ML-r2SCAN with HSE06's shift predicts that amorphous Ta77Ti14Si9 oxide (remark: a learned potential made the glass; this method failed a lab check) has a predicted Tauc gap of 4.5 eV. ML-PBEsol gives the (211) surface of Nb6HgSb in Pm-3 a work function of 4.0 eV. ML-r2SCAN predicts that a-W<sub>34</sub>P<sub>66</sub> (remark: a learned potential made the glass) has a density of 8.9 g/cm³. ML-r2SCAN+rVV10 gives LuZrCl in #164 a predicted band gap of 0.0 eV. ML-r2SCAN predicts that an Ag<sub>2</sub>Rh<sub>2</sub>GeS<sub>6</sub>(11-2) slab in #12 has a surface energy of 0.5 J/m². ML-r2SCAN+rVV10 gives C<sub>5</sub>H<sub>8</sub>N<sub>6</sub>OS<sub>2</sub> in #148 a formation energy of -0.1 eV per atom. ML-PBEsol+U gives Y<sub>3</sub>CuAg<sub>2</sub>F<sub>18</sub> in #4 an electronic permittivity of 3.4. an ML model of a dielectric-dependent hybrid with spin–orbit coupling gives the PbTiO<sub>3</sub>/PbSnO<sub>3</sub> heterojunction, pseudomorphic on Sr<sub>0.5</sub>Pb<sub>0.5</sub>ZrO<sub>3</sub>(001) (remark: this method failed a lab check) an electron barrier from the first layer into the second of 0.2 eV. ML-r2SCAN with HSE06 band edges gives TiSi2 on SiGe(001) (remark: this method failed a lab check) an electron barrier of 0.6 eV. ML-r2SCAN+rVV10 gives Li<sub>2</sub>Ga<sub>2</sub>GeS<sub>6</sub> in #43 a predicted band gap of 3.0 eV. ML-r2SCAN gives Pd4AlGa in Cmmm a plasma frequency of 6.3 eV. ML-r2SCAN+rVV10 gives a dilute Ir solute in Bi in C2/m a heat of solution from its element of 1.5 eV.